Estimates, from a fitted model

For each compound: ML-estimated formation enthalpy [eV atom⁻¹]; ML-estimated mean atomic volume [Å³/atom]
Cu2Ni7 -0.03 11.1
HgH 0.18 16.1
PNO5 -1.12 12.4
Os2O5 -1.02 11.5
Ce4Si3 -0.75 26
InH12Br3O6 -1.05 12.2
MnOs -0.05 13.2
Mn2Te -0.23 18.9
In7P3 -0.16 25
AgCu2Se2 -0.16 18.9
LiZrNO -2.39 11.2
K3DyAs2O8 -2.34 16.0
HgInAlSe4 -0.69 27
MoCl6 -0.88 26
P6_3/mmc Ti2PPd3 -0.80 14.6
P63/mmc Re2Cs 0.38 28